Predictions of a model fitted to DFT for known or invented materials

UPtGe in Fm-3m; ML-r2SCAN; Drude plasma energy ħΩ_p 1.35 eV
Rb3NiB5O10 in C2; ML-r2SCAN; effective mass (holes) 14.2 mₑ
ML h-BN supported on Nb2CS2; ML-r2SCAN+rVV10; unrelaxed work of separation W_sep 0.30 J/m2
Sr4Ca11IrO16 in P1; ML-r2SCAN; shear modulus 66 GPa
KNaAgPS4 in I-4, temperature: 300; ML-r2SCAN+rVV10; average lattice thermal conductivity κL at 300 K without isotope scattering (Boltzmann transport equation, r2SCAN) 0.59 W m-1 K-1
amorphous Sb21Si19Te43S17; an ML model of a learned potential; mass density 4.35 g/cm^3
MgAu (110) deposited on KGa3 (112); ML-r2SCAN+rVV10 with HSE06 band edges (remark: this method failed a lab check); n-type SBH 0.39 eV
Ba3Ti3Zn3Ga7 in P4/mmm; ML-r2SCAN; E_form -0.37 eV/atom
Cu2CdSiTe2Se2 in Fmm2, In incorporated on the Cd sublattice; ML-HSE06 (remark: further charges may be stable); (0/−1) thermodynamic transition level above the valence band edge 1.09 eV
Ga3Si2Ni3Rh9Au2 in Pm; ML-HSE06; predicted bandgap energy 0.00 eV
KDyS2 in R-3m, Ba on K's site; ML-HSE06 (remark: further charges may be stable; 4f levels left out); (+1/0) thermodynamic transition level above the valence band edge 3.18 eV
Cu21Ag19 in P1, (001) slab; ML-RPBE; H adsorption energy (RPBE) 0.03 eV
Sc6Ag22Cd in Fm-3m; ML-r2SCAN; shear modulus 27.6 GPa
CsLa4Rh6Mg6 in Im-3m, (211) surface; ML-r2SCAN; work function Φ 2.76 eV
Ba2Mn3Ge9TeS13 in P3m1; ML-r2SCAN, with HSE06's ε∞; ε(0) 18.0
bilayer SiSeS; ML-r2SCAN+rVV10 (remark: this method failed a lab check); interfacial work of separation 0.228 J/m2
PdSbSe in P213, neutral Se vacancy, Se-rich; ML-r2SCAN; E_form 1.72 eV
Cu3Ni/a-ZrO2 stack; ML-r2SCAN (remark: a learned potential made the glass); unrelaxed work of separation 1.36 J/m2
Cmcm Sr2Ta2O7(010) on I4/m Ga2Te5(121); ML-r2SCAN+rVV10 with HSE06 band edges; barrier height for holes going from Sr2Ta2O7 to Ga2Te5 -2.73 eV
Th5N4H8 in C2/m; ML-DD-RSH-CAM; predicted bandgap energy 2.49 eV
junction between GaSb0.625As0.375 and Al0.6875In0.3125P, coherently strained to (001)-oriented In0.3125Al0.6875P; ML-HSE06+SOC (remark: this method failed a lab check); barrier height for holes going from GaAs0.375Sb0.625 to In0.3125Al0.6875P 1.69 eV
Na4SnCl6 in Cmcm; ML-r2SCAN; shear modulus 11.9 GPa
HfCO4 in I4/mcm; ML-r2SCAN, quasi-harmonic to first order; r2SCAN-calculated average linear thermal expansivity at T = 300 K 4.4 ×10⁻⁶ K⁻¹
melt-quenched amorphous La2O3-doped MgO (5.3 mol% La2O3); ML-r2SCAN+rVV10 (remark: a learned potential made the glass); mass density 3.48 g/cm^3